Ag₂Ba₂S₂Se (C2/m) by ML-r2SCAN meta-GGA -> electronic contribution to the dielectric constant from r2SCAN 6.01
BaN₇Si₄Y (P6₃mc) by ML-r2SCAN meta-GGA -> ε_inf 4.85
FLiNiO₄S (C2/c) by ML-HSE06 hybrid DFT -> ε_inf 2.61
Na2Se5 (Pnma) by ML-HSE06 hybrid DFT -> ε_inf 5.89